KEr2Cu3Se5 [Cmcm, no. 63] was studied in ML-r²SCAN, where its energy of formation equals -1.3 eV per atom. Within ML-HSE06, H18WC20N3O5 [C2/c, no. 15] is found to have a predicted band gap of 1.8 eV. Within ML-r²SCAN, La4Cu4O4SeS3 [P4mm, no. 99] (T/K = 300) is found to have an isotopically pure lattice thermal conductivity of 1.9 W/(m K). Within ML-r²SCAN, IrRh4Cu [P4/mmm, no. 123] is found to have a plasma frequency of 6.7 eV. the Ba(110)/MgF2(100) (rutile structure) interface was studied in ML-r²SCAN+rVV10 with HSE06 band edges, where its electron barrier equals 1.1 eV. the Al2O3/largely disordered Sc3W interface was studied in ML-r²SCAN (remark: a learned potential made the glass; this method failed a lab check), where its effective work function equals 3.4 eV. Ba3Pt2Au4 [C2/m, no. 12] was studied in ML-r²SCAN, where its plasma frequency equals 3.3 eV. Within ML-r²SCAN on a learned potential's paths, copper vacancy (V_Cu) diffusion in Cs6InCuTe6O2 [I-42d, no. 122] (ion charge: 1, path: the easiest) is found to have a migration barrier of 1.0 eV.